Estimates for ideal, clean interfaces

| Compound | Method | Remark | Result |
|---|---|---|---|
| hexagonal Nb$_4$AlC$_3$(0001)/fcc Al(100) | ML-predicted r²SCAN+rVV10 | - | interface separation energy 4.01 J m⁻² |
| cubic LaPt$_2$(110)/cubic ZnSe(100) | ML-predicted r²SCAN+rVV10 | this method failed a lab check: work of separation | interface separation energy 1.49 J m⁻² |
| Im-3 IrP3(100) on Pbca PdSe2(001) | ML-predicted r²SCAN+rVV10 | - | interface separation energy 0.51 J m⁻² |
| bcc W(100)/hexagonal Mg(10$\bar{1}$0) | ML-predicted r²SCAN+rVV10 | - | interface separation energy 3.18 J m⁻² |
| P4/mmm NbRu(111) on F-43m ZnS(100) | ML-predicted r²SCAN+rVV10 | this method failed a lab check: work of separation | interface separation energy 2.52 J m⁻² |
| triclinic HfZrO$_4$(101) [baddeleyite (-101)]/trigonal SrZn$_2$As$_2$(10$\bar{1}$1) | ML-predicted r²SCAN+rVV10 | - | interface separation energy 0.95 J m⁻² |
| α-BiNbO$_4$(010)/monoclinic Nb$_2$O$_5$(100) | ML-predicted r²SCAN+rVV10 | - | interface separation energy 0.62 J m⁻² |
| rhombohedral Pt$_2$Te$_3$(0001)/tetragonal Ti$_5$Se$_4$(110) | ML-predicted r²SCAN+rVV10 | - | interface separation energy 0.56 J m⁻² |
| orthorhombic FeP$_2$(010)/tetragonal KAgO(101) | ML-predicted r²SCAN+rVV10 | - | interface separation energy 1.2 J m⁻² |
| cubic HfC(100)/hcp Os(0001) | ML-predicted r²SCAN+rVV10 | - | interface separation energy 3.57 J m⁻² |
| cubic CoSi$_2$(110)/chalcopyrite CuBS$_2$(101) | ML-predicted r²SCAN+rVV10 | this method failed a lab check: work of separation | interface separation energy 1.86 J m⁻² |
| hexagonal Ti(10$\bar{1}$1)/tetragonal Nb$_3$B$_2$(111) | ML-predicted r²SCAN+rVV10 | - | interface separation energy 5.32 J m⁻² |
| I-43d Y2C3(110) on Fm-3m Rb2PtCl6(110) | ML-predicted r²SCAN+rVV10 | this method failed a lab check: work of separation | interface separation energy 2.15 J m⁻² |
| Pm-3m HoMg(110) on I-42d CaGeN2(001) | ML-predicted r²SCAN+rVV10 | this method failed a lab check: work of separation | interface separation energy 2.6 J m⁻² |
| Pm-3m PaIr3(100) on P6/mmm VB2(10-12) | ML-predicted r²SCAN+rVV10 | - | interface separation energy 5.49 J m⁻² |
| orthorhombic NiGe(001)/rhombohedral LiPb(10$\bar{1}$1) | ML-predicted r²SCAN+rVV10 | - | interface separation energy 1.6 J m⁻² |
| cubic LaPb$_3$(110)/monoclinic CuAl(11$\bar{2}$) | ML-predicted r²SCAN+rVV10 | - | interface separation energy 1.8 J m⁻² |
| rhombohedral Sr$_2$NI(0001)/cubic Si(111) | ML-predicted r²SCAN+rVV10 | - | interface separation energy 0.66 J m⁻² |
| Al(001)–Na$_2$O(110) interface | ML-predicted r²SCAN+rVV10 | this method failed a lab check: a work of adhesion's change between two substrates | work of interfacial separation per unit area 1.52 J m⁻² |
| Cmcm TaB(010) on Pmc21 AlInN2(010) [wurtzite (10-10)] | ML-predicted r²SCAN+rVV10 | this method failed a lab check: work of separation | interface separation energy 3.67 J m⁻² |
| cubic ScPd$_3$(110)/orthorhombic CsO(011) | ML-predicted r²SCAN+rVV10 | this method failed a lab check: work of separation | interface separation energy 0.61 J m⁻² |
| tetragonal HfH$_2$(101)/cubic LaN(100) | ML-predicted r²SCAN+rVV10 | this method failed a lab check: work of separation | interface separation energy 1.39 J m⁻² |
| P63/mmc YCuO2(10-10) on I-42d CuAlS2(101) | ML-predicted r²SCAN+rVV10 | - | interface separation energy 0.82 J m⁻² |
| tetragonal HfH$_2$(112)/orthorhombic K$_2$Se$_3$(110) | ML-predicted r²SCAN+rVV10 | this method failed a lab check: work of separation | interface separation energy 1.37 J m⁻² |